trigonal HfNb₂ (P-3m1)
functional: ML-r2SCAN
bulk resistivity at room temperature: 55 μΩ·cm

C14 Laves phase ZrTc₂
functional: ML-r2SCAN
bulk resistivity at room temperature: 92 μΩ·cm

orthorhombic Sc₇SiS₅ (Cmcm)
functional: ML-r2SCAN
bulk resistivity at room temperature: 98 μΩ·cm

orthorhombic NaSr₂O (Cmme)
functional: ML-r2SCAN
bulk resistivity at room temperature: 12.0 μΩ·cm

InGaRhS4 (Imma)
functional: ML-PBEsol
bulk resistivity at room temperature: 95 μΩ·cm

orthorhombic Y₈Ge₁₁ (Imm2)
functional: ML-r2SCAN
bulk resistivity at room temperature: 86 μΩ·cm

orthorhombic Zr₂InSnS₂ (F222)
functional: ML-r2SCAN
bulk resistivity at room temperature: 51 μΩ·cm

trigonal Ba₂ZrSb₂ (P-3m1)
functional: ML-r2SCAN
bulk resistivity at room temperature: 87 μΩ·cm

cubic YScCu₂ (Fm-3m)
functional: ML-PBEsol + SOC
bulk resistivity at room temperature: 25.0 μΩ·cm

TaS (Fd-3m)
functional: ML-r2SCAN
bulk resistivity at room temperature: 54 μΩ·cm

hexagonal UZr₇B₁₆ (P6/mmm)
functional: ML-r2SCAN
bulk resistivity at room temperature: 11.2 μΩ·cm

tetragonal Ba₃Li₄Os₂O₁₁ (I-4)
functional: ML-r2SCAN
bulk resistivity at room temperature: 158 μΩ·cm

orthorhombic MgAu₂ (Imma)
functional: ML-PBEsol + SOC
bulk resistivity at room temperature: 7.7 μΩ·cm

orthorhombic TiMo₂Ga (Ama2)
functional: ML-PBEsol
bulk resistivity at room temperature: 88 μΩ·cm

Ti4IrN2 (Cmcm)
functional: ML-r2SCAN
bulk resistivity at room temperature: 38.3 μΩ·cm

orthorhombic In₄Co₃Cu₂Ge₆ (Pnma)
functional: ML-r2SCAN
bulk resistivity at room temperature: 41.3 μΩ·cm

cubic InNb₄S₈ (F-43m)
functional: ML-PBEsol
bulk resistivity at room temperature: 202 μΩ·cm

orthorhombic ZrNiB₄ (Pmmm)
functional: ML-r2SCAN
bulk resistivity at room temperature: 24.2 μΩ·cm

hexagonal Sc₃IrPd₁₂ (P6₃/mmc)
functional: ML-r2SCAN
bulk resistivity at room temperature: 33.6 μΩ·cm

monoclinic Ba₂CaSn₂Te₂ (P2₁/m)
functional: ML-r2SCAN
bulk resistivity at room temperature: 80 μΩ·cm

ScAl2Ge2 (P-6)
functional: ML-r2SCAN
bulk resistivity at room temperature: 23.5 μΩ·cm

orthorhombic ZnGa₃Cu₁₂Ge₂Au₄ (C222₁)
functional: ML-r2SCAN
bulk resistivity at room temperature: 14.8 μΩ·cm

orthorhombic Ni₂GeSi (Pmc2₁)
functional: ML-r2SCAN
bulk resistivity at room temperature: 9.6 μΩ·cm

cubic MgTa₂In (Fm-3m)
functional: ML-r2SCAN
bulk resistivity at room temperature: 30.9 μΩ·cm

Ba4Pt (P2/m)
functional: ML-r2SCAN
bulk resistivity at room temperature: 61 μΩ·cm

trigonal ThNbC₂ (P-3)
functional: ML-PBEsol
bulk resistivity at room temperature: 63 μΩ·cm

ScTiTaB6 (R3m)
functional: ML-r2SCAN
bulk resistivity at room temperature: 7.6 μΩ·cm

tetragonal Sr₂Sb (I4/mmm)
functional: ML-PBEsol + SOC
bulk resistivity at room temperature: 104 μΩ·cm

cubic NbNi₄Ir (F-43m)
functional: ML-r2SCAN
bulk resistivity at room temperature: 30.3 μΩ·cm

orthorhombic Ti₃TaN₄ (Pmmm)
functional: ML-r2SCAN
bulk resistivity at room temperature: 24.7 μΩ·cm

monoclinic Cu₅Si₂ (C2/m)
functional: ML-r2SCAN
bulk resistivity at room temperature: 8.1 μΩ·cm

cubic CaIn₂Si₂ (P4₁32)
functional: ML-PBEsol + SOC
bulk resistivity at room temperature: 74 μΩ·cm